Approximate values from a learned model for real and hypothetical materials.

(100) orthorhombic La-Cu-Zn compound La2Cu2Zn surface [Immm] | ML-r2SCAN meta-GGA | work function Φ 2.67 eV
Sr2As2O7 [P1] | ML-r2SCAN+U | bulk modulus B 62 GPa
Cmcm TiSi2(010) on P-3m1 CaCd2Sb2(0001) | ML-r2SCAN+rVV10 with HSE06 band edges (remark: this method failed a lab check) | barrier height ΦBn 0.35 eV
monoclinic C11H15N5O3S [P21], carbon-site vacancy (V_C) | ML-r2SCAN+rVV10 with HSE06 band edges (remark: further charges may be stable) | donor level (+1/0) above Ev 0.26 eV